Estimates for ideal, clean interfaces

[ML-r2SCAN+rVV10] ZnAl2O4(100)/KMgH3(100) junction: ideal work of separation (W_sep) = 1.55 J/m²
[ML-r2SCAN+rVV10] Ti5Te4(100)/In(001) junction: ideal work of separation (W_sep) = 0.76 J/m²
[ML-r2SCAN+rVV10] Al(110)/Ga(001) junction: ideal work of separation (W_sep) = 1.5 J/m²
[ML-r2SCAN+rVV10] Ni2B(101)/Bi2OS2(001) junction (remark: this method failed a lab check: work of separation): ideal work of separation (W_sep) = 1.36 J/m²
[ML-r2SCAN+rVV10] hexagonal Co(10-10)/triclinic HfZrO4(001) [baddeleyite (001)] junction (remark: this method failed a lab check: work of separation): ideal work of separation (W_sep) = 1.56 J/m²
[ML-r2SCAN+rVV10] FeNi3(111)/VH2(111) junction: ideal work of separation (W_sep) = 3.62 J/m²
[ML-r2SCAN+rVV10] Pt(001)/TiB(210) interface (remark: this method has passed no lab check, and failed one on pairs that react): separation work = 5.36 J/m²
[ML-r2SCAN+rVV10] P63/mmc Hf(10-10) on Fdd2 Ba3P4(100) (remark: this method failed a lab check: work of separation): ideal work of separation (W_sep) = 2.2 J/m²
[ML-r2SCAN+rVV10] TaNi3(010)/MnPt(110) junction: ideal work of separation (W_sep) = 4.31 J/m²
[ML-r2SCAN+rVV10] IrO2(100)/BaMoO4(112) junction (remark: this method failed a lab check: work of separation): ideal work of separation (W_sep) = 1.14 J/m²
[ML-r2SCAN+rVV10] LuRh2(111)/V2AlC(0001) junction: ideal work of separation (W_sep) = 5.15 J/m²
[ML-r2SCAN+rVV10] Pnma Ca2Sn(100) on P63mc ZnO(10-10): ideal work of separation (W_sep) = 1.71 J/m²
[ML-r2SCAN+rVV10] Sc(0001)/ZnTiO3(10−14) interface (remark: this method failed a lab check: a work of adhesion's change between two substrates): separation work = 3.19 J/m²
[ML-r2SCAN+rVV10] Fm-3m TiN(100) on P6/mmm VB2(10-12): ideal work of separation (W_sep) = 3.49 J/m²
[ML-r2SCAN+rVV10] V(110)/Sr3V2O8(0001) junction (remark: this method failed a lab check: work of separation): ideal work of separation (W_sep) = 1.34 J/m²
[ML-r2SCAN+rVV10] NiB(010)/Th(111) junction: ideal work of separation (W_sep) = 3.49 J/m²
[ML-r2SCAN+rVV10] IrO2(100)/PdAs2(100) junction: ideal work of separation (W_sep) = 2.14 J/m²
[ML-r2SCAN+rVV10] Fm-3m LaMg3(110) on P63/mmc Be(10-10): ideal work of separation (W_sep) = 2.37 J/m²
[ML-r2SCAN+rVV10] CsICl2(01-12)/GaSe(0001) (P63/mmc) junction: ideal work of separation (W_sep) = 0.16 J/m²
[ML-r2SCAN+rVV10] Sr(001)/CaO(001) interface (remark: this method failed a lab check: a work of adhesion's change between two substrates): separation work = 0.35 J/m²
[ML-r2SCAN+rVV10] RbLuO2(0001)/WSe2(0001) junction: ideal work of separation (W_sep) = 0.34 J/m²
[ML-r2SCAN+rVV10] Cr5B3(101)/ZnSe(100) junction (remark: this method failed a lab check: work of separation): ideal work of separation (W_sep) = 2.46 J/m²
[ML-r2SCAN+rVV10] TiIr3(100)/Dy(10-10) junction: ideal work of separation (W_sep) = 4.57 J/m²
[ML-r2SCAN+rVV10] CuAl2(110)/CoSn2(100) junction: ideal work of separation (W_sep) = 1.77 J/m²
[ML-r2SCAN+rVV10] Ga4GeO8(001)/cubic GeTe(100) junction: ideal work of separation (W_sep) = 0.49 J/m²
[ML-r2SCAN+rVV10] I-42d ZnGeP2(100) on P-4m2 Ga2AsP(001) [zincblende (100)]: ideal work of separation (W_sep) = 2.66 J/m²
[ML-r2SCAN+rVV10] Ir2Si(010)/Nb3B4(001) junction: ideal work of separation (W_sep) = 4.98 J/m²
[ML-r2SCAN+rVV10] Pm-3n Mo3Si(110) on Pm-3m YbPd(110): ideal work of separation (W_sep) = 2.98 J/m²
[ML-r2SCAN+rVV10] LiPd(10-11)/RuO2(110) junction: ideal work of separation (W_sep) = 2.34 J/m²
[ML-r2SCAN+rVV10] P63/mmc LiO(0001) on P63mc BeO(0001)B: ideal work of separation (W_sep) = 1.64 J/m²
[ML-r2SCAN+rVV10] VB(111)/FeSn(20-21) junction: ideal work of separation (W_sep) = 3.17 J/m²
[ML-r2SCAN+rVV10] Cr(110)/PbO(001) interface (remark: this method failed a lab check: a work of adhesion's change between two substrates): separation work = 0.82 J/m²